# ML estimates for real and hypothetical materials

Calculations on (TiO2)0.726(Al2O3)0.274 glass with ML-r²SCAN+rVV10 (remark: a learned potential made the glass) yield a formation energy relative to the pure elements of -3.26 eV atom⁻¹. Calculations on 1L-Bi2Te3 contacted by IrO2(110) with ML-r²SCAN+rVV10 yield an unrelaxed separation energy per unit area of 1.39 J m⁻². With ML-r2SCAN, we obtain for Li2In2TeS3 (P21/m) an average LTC at 300 K excluding isotope scattering, from r2SCAN Boltzmann transport calculations of 3.3 W m⁻¹ K⁻¹. Calculations on Re(0001)/LiYF4(101) with ML-r²SCAN+rVV10 with HSE06 band edges yield an n-type SBH of 4.19 eV. With ML-r²SCAN with HSE06's shift, we obtain for Al0.66Si0.27Zr0.07O0.668N0.668 glass (remark: a learned potential made the glass; this method failed a lab check) a predicted optical gap E_opt from Tauc extrapolation of 4.08 eV. With ML-r²SCAN+rVV10, we obtain for Immm CsS(101) on F-43m CdSe(100) (remark: this method failed a lab check) a work of interfacial separation of 0.51 J m⁻². Calculations on Cu2Pu3O8 (P63mc) with ML-r2SCAN yield an ε(0) of 17.8. Calculations on the junction between In0.75Ga0.25As and AlP0.4375Sb0.5625 grown on InP(001) with ML-HSE06 + spin-orbit coupling (remark: this method failed a lab check) yield a VBO (In0.75Ga0.25As − AlP0.4375Sb0.5625) of 0.12 eV.